A fitted model's guesses for materials that may not exist (not first-principles results)

We ran ML-r2SCAN+rVV10 on La2GeI2(0001) covered by strontium disulfide (001) (remark: this method failed a lab check) and found that its work of separation is 0.21 J/m².

When TaBa3RbO6 [R-3c, #167] is calculated with ML-DFT-r2SCAN, the estimated band gap is 3.91 eV.

We ran ML-DFT-r2SCAN on Mo3B2Se9 [P-62m, #189] and found that its electronic permittivity by r2SCAN is 10.4.

We ran ML-r2SCAN+rVV10 on amorphous In0.54Ga0.38W0.08O1.62 (remark: a learned potential made the glass) and found that its density is 6.38 g/cm³.

When Pt3FeLa2Li2O8 [Pmm2, #25] is calculated with ML-DFT-HSE06, the estimated band gap is 0.30 eV.

We ran ML-r2SCAN+rVV10 on MnSiTe4 [P2/m, #10] and found that its shear modulus is 14.5 GPa.

When CrBa2O4(103) [I4/mmm, #139] is calculated with ML-DFT-r2SCAN, the surface energy is 0.73 J/m2.

We ran ML-DFT-r2SCAN on Hg3Al4Be3Se12 [Cm, #8] and found that its static dielectric constant is 11.5.